A fitted model's guesses (not simulated directly):

Calculations on the LiV2Al2C(10-13) surface [P6_3/mmc] with ML-DFT-r2SCAN yield a surface energy of 1.73 J/m².